Surrogate-model predictions

| compound | case | method | equilibrium binding energy at the conduction band's bottom [eV] |
|---|---|---|---|
| 4H-SiC | complex of Cl in place of one C atom and an O_C substitution | ML-HSE06 | 1.23 |